# Output of a DFT surrogate (not first-principles results)

BiAl0.25Sc0.75O3/AgNb0.25Sb0.75O3 heterostructure, strained to SrTiO3 (001); an ML model of a dielectric-dependent hybrid + spin-orbit coupling (remark: this method failed a lab check); hole barrier from the first layer into the second: 0.39 eV
MgZn26S27 (space group No. 216); ML-r2SCAN; bulk modulus: 77 GPa